Machine-learning estimates, not calculations

At the surrogate HSE06 level, Mg on W's site next to interstitial O in 2H-WS2 (P63/mmc) shows a binding energy Eb (Mg(W)^{×} + O(i)^{×} -> (Mg(W)-O(i))^{×}, isolated defects minus complex) of 1.19 eV.

According to surrogate HSE06, a B–Be defect pair (B(Hf)–Be(Hf)) in monoclinic HfO2 (P2_1/c) has a binding energy Eb (B(Hf)^{×} + Be(Hf)^{•} -> (B(Hf)-Be(Hf))^{•}, isolated defects minus complex) of 1.53 eV.